Estimates for ideal, clean interfaces

crystal & method & remark & work of interfacial separation [J/m²] \\
\hline
cubic LiTl(100)/tetragonal IrO$_2$(101) stack & estimated r2SCAN+rVV10 & - & 3.05 \\
tetragonal Sr$_4$As$_2$O(001)/cubic Y$_2$Ti$_2$O$_7$(100) stack & estimated r2SCAN+rVV10 & - & 1.68 \\
F-43m BP(110) on C2/m BaBiO3(111) & estimated r2SCAN+rVV10 & - & 2 \\
Pm-3n W(111) on R-3m Sb2Te3(0001) & estimated r2SCAN+rVV10 & this method failed a lab check: work of separation & 3.02 \\